Q: What does ML-r2SCAN+rVV10 give for In2TeS4 (space group I4/m)?
A: The ΔH<sub>f</sub> is -0.49 eV/atom.

Q: What does ML-r2SCAN give for triclinic W<sub>8</sub>Sb<sub>16</sub>O<sub>47</sub>Se (space group No. 1)?
A: The predicted energy gap is 1.55 eV.

Task: estimate the ML-r2SCAN with hybrid band edges result for La<sub>0.9</sub>B<sub>0.1</sub>O<sub>1.5</sub> in contact with Ga<sub>2</sub>AsP (remark: a learned potential made the glass; this method failed a lab check).
Answer: electron tunneling barrier 1.63 eV

Q: What does an ML model of a dielectric-dependent hybrid + spin-orbit coupling give for the CaSn<sub>x</sub>Ge<sub>1−x</sub>O<sub>3</sub> (x = 0.5)/BaHf<sub>x</sub>Ti<sub>1−x</sub>O<sub>3</sub> (x = 0.5) heterojunction, coherently strained to (001)-oriented KTa<sub>0.25</sub>Nb<sub>0.75</sub>O<sub>3</sub> (remark: this method failed a lab check)?
A: The electron barrier from the first layer into the second layer is 0.48 eV.